ML-r2SCAN+rVV10 predicts that amorphous Zn67Co22In11 oxide (remark: a learned potential made the glass) has a formation energy of -1.62 eV/atom.

ML-r2SCAN+rVV10 predicts that Y3AsTe2 [I4/mmm] has a formation energy of -1.66 eV/atom.

ML-r2SCAN+rVV10 predicts that La(111) on CoSi2(111) (fluorite structure) (remark: this method failed a lab check) has a work of separation of 3.53 J/m².

ML-HSE06 hybrid DFT gives amorphous Si38Al30Y21Ta11 oxide (remark: a learned potential made the glass) an estimated gap with tail states of 5.40 eV.